Task: estimate the ML-DFT (r2SCAN) result for a (131)-oriented Nb2Pd4Au3 surface (C2/m, #12).
Answer: specific surface energy 1.55 J m-2

Task: estimate the ML-DFT (r2SCAN) result for a (0001)-oriented V3NbC4 surface (P-6m2, #187).
Answer: specific surface energy 3.43 J m-2

Q: What does ML-DFT (r2SCAN) give for a (10-12)-oriented MoPd12Ga3 surface (P-6m2, #187)?
A: The specific surface energy is 1.61 J m-2.

Q: What does ML-DFT (r2SCAN) give for a (10-17)-oriented Th5Co2B6 surface (R-3m, #166)?
A: The specific surface energy is 1.47 J m-2.